Estimates from a network trained on simulations for materials that may not exist (not first-principles results)

formula & space group & system & functional & remark & result \\
\hline
amorphous Sb15Al56Si29 & - & - & ML-r²SCAN+rVV10 & a learned potential made the glass & E 75 GPa \\
Fd$\bar{3}$m LuRh$_{2}$ (100)/C2/m Sc$_{2}$Si$_{2}$O$_{7}$ (110) interface & - & - & ML-r²SCAN+rVV10 with HSE06 band edges & this method failed a lab check & n-type barrier height 1.63 eV \\
LaCoPt$_{4}$ & #191 & - & ML-r²SCAN & - & B$_{0}$ 179 GPa \\
Sr$_{2}$YAlSe$_{5}$ & #36 & neutral Al monovacancy (V$_{\mathrm{Al}}$), Al-rich growth conditions & ML-r²SCAN+rVV10 & - & defect formation enthalpy ΔH$_{f}$ 4.65 eV \\
(102)-oriented marcasite-type OsSb$_{2}$ surface & - & from the bulk band edges & ML-HSE06 & - & ionisation energy 4.87 eV \\
CoAl(110) on NiSi(111) (MnP structure) & - & - & ML-r²SCAN+rVV10 & this method failed a lab check & ideal work of separation 3.40 J/m2 \\
R-3m Bi(0001) on P42/mnm ZnSb2O6(100) & - & - & ML-r²SCAN+rVV10 with HSE06 band edges & this method failed a lab check & n-type barrier height -0.30 eV \\
PbBi$_{2}$Se$_{4}$ & #166 & - & ML-r²SCAN+rVV10 & - & B$_{0}$ 36.4 GPa \\
β-In0.5Ga1.5O3/β-Al0.5In0.5GaO3 on β-Ga2O3(010) & - & - & an ML model of a dielectric-dependent hybrid+SOC & this method failed a lab check & conduction band offset ΔE$_{c}$ (positive if lower in the first layer) 0.39 eV \\
YGe contact on CdS (000$\bar{1}$) & - & - & ML-r²SCAN & - & interface energy -1.81 J/m2 \\
SrNb$_{2}$O$_{6}$ & #139 & - & ML-HSE06 & - & estimated bandgap energy 2.84 eV \\
crystalline HfMoC$_{2}$/amorphous ZrO$_{2}$ stack, with 2 O/nm² at the interface & - & - & ML-r²SCAN & a learned potential made the glass; this method failed a lab check & Φ$_{m}$,eff 3.66 eV \\
HgGa$_{2}$S$_{2}$ & #166 & - & ML-r²SCAN and r²SCAN+rVV10 & - & static ε$_{r}$ 9.3 \\
Pd$_{3}$PtAs$_{2}$ & #36 & - & ML-r²SCAN & - & formation energy -0.38 eV per atom \\
(110)-oriented Ca$_{2}$MoO$_{5}$ surface & #19 & - & ML-r²SCAN & - & surface energy per unit area 0.73 J/m2 \\
monolayer α-In2Se3 (tetrahedral In down) on IrO2(110) & - & - & ML-r²SCAN+rVV10 & - & rigid work of separation 1.08 J/m2 \\
IrSi$_{3}$P$_{3}$ & #1 & - & ML-r²SCAN & - & electron effective mass 0.44 m₀ \\
In$_{0.375}$Ga$_{0.625}$As$_{0.0625}$Sb$_{0.9375}$/GaAs$_{0.0625}$Sb$_{0.9375}$ heterostructure, strained to InP (001) & - & - & ML-HSE06+SOC & this method failed a lab check & conduction band offset ΔE$_{c}$ (positive if lower in the first layer) 0.21 eV \\
Hf3TiP4 & Fmmm & - & ML-r²SCAN & - & G 90 GPa \\
TePd$_{2}$RuO$_{8}$ & #15 & - & ML-GW (G0W0 from r²SCAN) & - & estimated bandgap energy 0.54 eV \\
non-crystalline Hf$_{0.79}$B$_{0.21}$O$_{1.9}$ & - & - & ML-r²SCAN+rVV10 & a learned potential made the glass & per-atom formation energy -3.52 eV per atom \\
film of CoAl (110) on LaAlO$_{3}$ (11$\bar{2}$0) (rhombohedral perovskite structure) & - & - & ML-r²SCAN+rVV10 & this method failed a lab check & ideal work of separation 1.40 J/m2 \\
amorphous Sc$_{0.8}$Ti$_{0.2}$O$_{1.6}$ on 4H-SiC & - & - & ML-r²SCAN with hybrid band edges & a learned potential made the glass; this method failed a lab check & conduction band offset (CBO, the insulator minus the semiconductor) 0.18 eV \\
(110)-oriented CaMn$_{3}$Si$_{2}$O$_{8}$ surface & #31 & - & ML-r²SCAN & - & surface energy per unit area 0.97 J/m2 \\